Within ML-HSE06, KAgS2O7 (space group P-1) is found to have an ε_inf of 2.47.